Surrogate-model predictions

Q: What does ML-HSE06 hybrid DFT give for Cd on C's site next to interstitial O in 4H-SiC (P63mc) (remark: shallow levels aren't counted)?
A: The Ec − ε(0/1-) is 1.36 eV.

Task: estimate the ML-HSE06 hybrid DFT result for Ag_Al–Zn_Al in alpha-Al2O3.
Answer: pair binding energy ((Ag_Al-Zn_Al)^3- from Ag_Al^2- + Zn_Al^1-, positive = bound) -0.82 eV

Task: estimate the ML-predicted HSE06 hybrid DFT result for Na_Cu–Cr_i in cubic Cu2O (No. 224).
Answer: pair binding energy (Fermi level at the conduction band minimum, positive = bound) 0.14 eV

Task: estimate the ML-HSE06 hybrid DFT result for C_Ga–Te_Sb in GaSb (remark: shallow levels aren't counted).
Answer: ε(2+/0) − Ev 0.12 eV

Task: estimate the ML-predicted HSE06 hybrid DFT result for Ag on Si's site next to interstitial Na in diamond cubic Si (Fd-3m).
Answer: pair binding energy (Fermi level at the conduction band minimum, positive = bound) 1.14 eV

Q: What does surrogate HSE06 hybrid DFT give for F_N–C_i in GaN?
A: The pair binding energy ((F_N-C_i)^4+ from F_N^2+ + C_i^2+, positive = bound) is -1.94 eV.

Task: estimate the surrogate HSE06 hybrid DFT result for Lu on Ge's site next to Ti on Ge's site in alpha-quartz GeO2 (P3121).
Answer: pair binding energy ((Lu_Ge-Ti_Ge)^0 from Lu_Ge^0 + Ti_Ge^0, positive = bound) 0.42 eV

Q: What does ML-HSE06 hybrid DFT give for P_B–S_N in h-BN?
A: The pair binding energy (Fermi level at the valence band maximum, positive = bound) is -2.15 eV.

Task: estimate the surrogate HSE06 hybrid DFT result for Se_O–V_O in monoclinic HfO2 (No. 14) (remark: shallow levels aren't counted).
Answer: ε(4+/2+) − Ev 1.41 eV

Q: What does ML-estimated HSE06 hybrid DFT give for B_Ga–Na_In in monoclinic GaInO4Zn (No. 10) (an ordered alloy)?
A: The pair binding energy (Fermi level at the conduction band minimum, positive = bound) is 0.21 eV.

Task: estimate the surrogate HSE06 hybrid DFT result for Re_Mo–Ta_Mo in molybdenite (MoS2) (No. 194).
Answer: pair binding energy ((Re_Mo-Ta_Mo)^1- from Re_Mo^0 + Ta_Mo^1-, positive = bound) -0.06 eV

Task: estimate the ML-estimated HSE06 hybrid DFT result for Be_In–F_i in InP (remark: shallow levels aren't counted).
Answer: ε(1-/2-) − Ev 0.99 eV

Q: What does ML-predicted HSE06 hybrid DFT give for Be on Ga's site next to Br on As's site in zinc-blende GaAs (F-43m)?
A: The pair binding energy (Fermi level at the valence band maximum, positive = bound) is 0.84 eV.

Q: What does estimated HSE06 hybrid DFT give for interstitial Cr next to interstitial Li in monoclinic ZrO2 (P21/c) (remark: shallow levels aren't counted)?
A: The ε(3+/2+) − Ev is 2.61 eV.

Q: What does ML-estimated HSE06 hybrid DFT give for the complex formed by zinc-site scandium and zinc-site boron in sphalerite TeZn?
A: The pair binding energy ((B_Zn-Sc_Zn)^2+ from B_Zn^1+ + Sc_Zn^1+, positive = bound) is -0.09 eV.

Task: estimate the ML-HSE06 hybrid DFT result for C_Si–Li_Si in β-N4Si3 (remark: shallow levels aren't counted).
Answer: ε(3-/5-) − Ev 5.36 eV

Q: What does ML-estimated HSE06 hybrid DFT give for Be_Si–Si_Hf in tetragonal HfO4Si (No. 141)?
A: The pair binding energy ((Be_Si-Si_Hf)^2+ from Be_Si^1+ + Si_Hf^1+, positive = bound) is 1.24 eV.

Q: What does ML-predicted HSE06 hybrid DFT give for Ge_Ga–Co_i in monoclinic Ga2O3?
A: The pair binding energy ((Ge_Ga-Co_i)^2+ from Ge_Ga^1+ + Co_i^1+, positive = bound) is -0.49 eV.

Task: estimate the ML-predicted HSE06 hybrid DFT result for K_Al–Li_Al in AlN (remark: shallow levels aren't counted).
Answer: ε(1-/2-) − Ev 2.23 eV

Task: estimate the ML-estimated r2SCAN meta-GGA result for titanium interstitial migration in tetragonal OSn (No. 129) (tetragonal, doubly positive).
Answer: migration barrier 1.1 eV

Task: estimate the estimated HSE06 hybrid DFT result for Zn on Si's site next to interstitial H in α-quartz SiO2 (P3221).
Answer: pair binding energy (Fermi level at the valence band maximum, positive = bound) 0.71 eV

Task: estimate the ML-HSE06 hybrid DFT result for Hf on Zn's site next to Sn on Zn's site in wurtzite ZnO (P63mc) (remark: shallow levels aren't counted).
Answer: Ec − ε(4+/3+) 0.96 eV

Q: What does estimated HSE06 hybrid DFT give for nitrogen interstitial migration in cubic O3Y2 (No. 206) (bixbyite, triply positive)?
A: The migration barrier is 1.04 eV.

Task: estimate the ML-HSE06 hybrid DFT result for Zn_Cd–Cl_i in CdTe.
Answer: pair binding energy (Fermi level at the valence band maximum, positive = bound) 0.17 eV

Q: What does ML-predicted r2SCAN meta-GGA give for silicon interstitial migration in cubic CaF2 (No. 225) (fluorite-type, net charge +4)?
A: The migration barrier is 2.4 eV.

Q: What does ML-estimated HSE06 hybrid DFT give for Sc_Sr–Te_O in tetragonal O3SrTi?
A: The pair binding energy ((Sc_Sr-Te_O)^3+ from Sc_Sr^1+ + Te_O^2+, positive = bound) is 0.5 eV.

Task: estimate the ML-predicted HSE06 hybrid DFT result for B_Si–Ta_Si in sinoite (N2OSi2) (remark: shallow levels aren't counted).
Answer: ε(1+/0) − Ev 0.42 eV

Task: estimate the ML-estimated HSE06 hybrid DFT result for B_C–Mn_i in cubic diamond (C).
Answer: pair binding energy (neutral defects, positive = bound) 5.64 eV

Q: What does ML-predicted r2SCAN meta-GGA give for cobalt interstitial migration in tetragonal As2GaIn (No. 115) (ordered zinc-blende, net charge 0)?
A: The migration barrier is 0.29 eV.

Task: estimate the surrogate r2SCAN meta-GGA result for vacancy-assisted diffusion of substitutional selenium on aluminum sites in Al.
Answer: migration barrier 1.05 eV

Task: estimate the surrogate HSE06 hybrid DFT result for V_Ti–Fe_i in rutile (O2Ti) (remark: shallow levels aren't counted).
Answer: ε(3+/2+) − Ev 0.73 eV

Task: estimate the ML-r2SCAN meta-GGA result for vacancy-assisted diffusion of substitutional copper on indium sites in cubic In2O3 (No. 206) (bixbyite, net charge -4).
Answer: migration barrier 1.91 eV